Estimated by a model fitted to DFT

| formula | space group | case | theory | result |
|---|---|---|---|---|
| HfO2 | Pca21 | Al on Hf's site next to Re on Hf's site | ML-DFT-HSE06 | binding energy Eb for neutral pair from neutral constituents (positive = bound) 3.19 eV |
| cubic gallium arsenide | - | complex of Ti at the Ga position and Cr at an interstitial site (Ti_Ga–Crᵢ) | ML-estimated DFT-HSE06 | binding energy Eb for (Ti_Ga-Crᵢ)•• formed from Ti_Ga• + Crᵢ• (positive = bound) -0.06 eV |
| alpha-quartz silica | - | complex of Ca at the Si position and Zr at the Si position (CaSi–ZrSi) | ML-DFT-HSE06 | binding energy Eb for (Ca_Si-Zr_Si)•• formed from Ca_Si•• + Zr_Si× (positive = bound) 0.64 eV |
| wurtzite beryllium oxide | - | complex of F at the O position and Zn at the Be position (FO–ZnBe) | ML-DFT-HSE06 | binding energy Eb for (F_O-Zn_Be)′ formed from F_O′ + Zn_Be× (positive = bound) 2.39 eV |
| beta-gallium oxide | - | complex of Be at the Ga position and Ni at an interstitial site (Be_Ga–Niᵢ) | ML-estimated DFT-HSE06 | binding energy Eb for (Be_Ga-Niᵢ)′ formed from Be_Ga′ + Niᵢ× (positive = bound) 0.58 eV |
| hexagonal La2O3 | P-3m1 | N on O's site next to Nb on La's site | ML-estimated DFT-HSE06 | binding energy Eb for (N_O-Nb_La)× formed from N_O′ + Nb_La• (positive = bound) 0.73 eV |
| diamond-cubic germanium | - | complex of S at a substitutional site and Zn at a substitutional site (SGe–ZnGe) | estimated DFT-HSE06 | binding energy Eb for neutral pair from neutral constituents (positive = bound) 2.47 eV |
| BN | F-43m | vacancy of N next to interstitial Ni | ML-estimated DFT-HSE06 | binding energy Eb for (V_N-Niᵢ)•• formed from V_N• + Niᵢ• (positive = bound) 1.17 eV |
| 4H-SiC | P63mc | F on C's site next to Mn on C's site | ML-estimated DFT-HSE06 | binding energy Eb for (F_C-Mn_C)× formed from F_C• + Mn_C′ (positive = bound) 1.82 eV |
| wurtzite gallium nitride | P6₃mc, #186 | complex of Ge at the Ga position and Nb at the Ga position (GeGa–NbGa) | estimated DFT-HSE06 | binding energy Eb for neutral pair from neutral constituents (positive = bound) 0.08 eV |
| wurtzite aluminum nitride | - | complex of Mn at the Al position and Mn at the Al position (MnAl–MnAl) | ML-estimated DFT-HSE06 | binding energy Eb for EF at the CBM (positive = bound) -0.32 eV |
| monoclinic zirconia | - | complex of P at the Zr position and Sb at the Zr position (PZr–SbZr) | ML-predicted DFT-HSE06 | binding energy Eb for neutral pair from neutral constituents (positive = bound) 1.73 eV |
| ordered Hf₀.₅Zr₀.₅O₂ | Pc, #7 | complex of B at the Hf position and Ta at the Hf position (BHf–TaHf), an ordered alloy | estimated DFT-HSE06 | binding energy Eb for (B_Hf-Ta_Hf)••• formed from B_Hf•• + Ta_Hf• (positive = bound) 0.14 eV |
| alpha-alumina | R3̄c, #167 | complex of P at the Al position and Li at an interstitial site (P_Al–Liᵢ) | ML-DFT-HSE06 | binding energy Eb for EF at midgap (positive = bound) -0.63 eV |
| B4 zinc oxide | - | complex of a missing O atom and Co at an interstitial site (V_O–Coᵢ) | ML-estimated DFT-HSE06 | binding energy Eb for neutral pair from neutral constituents (positive = bound) 0.32 eV |
| diamond cubic silicon | - | complex of Ag at a substitutional site and As at a substitutional site (AgSi–AsSi) | ML-predicted DFT-HSE06 | binding energy Eb for (Ag_Si-As_Si)′ formed from Ag_Si′′ + As_Si• (positive = bound) 1.35 eV |
| anatase TiO2 | I41/amd | Ca on Ti's site next to a vacancy of Ti | ML-DFT-HSE06 | binding energy Eb for Fermi level at the host's own trapped hole's level (positive = bound) 0.76 eV |
| Cu2O | Pn-3m | Lu on Cu's site next to interstitial N | ML-estimated DFT-HSE06 | binding energy Eb for neutral pair from neutral constituents (positive = bound) 1.57 eV |
| zinc-blende gallium phosphide | F4̄3m, #216 | complex of B at the Ga position and O at the P position (BGa–OP) | ML-predicted DFT-HSE06 | binding energy Eb for neutral pair from neutral constituents (positive = bound) 0.38 eV |